{"compound": "S2O5F2", "space_group": "P-421c", "system": "At on O's site", "method": "ML-hybrid DFT (HSE06)", "remark": "further charges may be stable", "(+1/0) donor level above the valence band [eV]": 2.9}
{"compound": "NaPrTe2", "space_group": "Fd-3m", "system": "Ni on Na's site", "method": "ML-r²SCAN+rVV10 with HSE06 band edges", "remark": "further charges may be stable; 4f levels left out", "(+1/0) donor level above the valence band [eV]": 0.5}